A fitted model's guesses:

crystal, symmetry, case, method, formation energy of a close antisite pair [eV]
Si3SrNi2, "P4/mmm, tetragonal", "Sr/Si site exchange, charge: 0", ML-r²SCAN, 4.02
AgMg2AlSe4, I-42m, "Ag and Mg on each other's sites, charge: 0", ML-r²SCAN, 0.49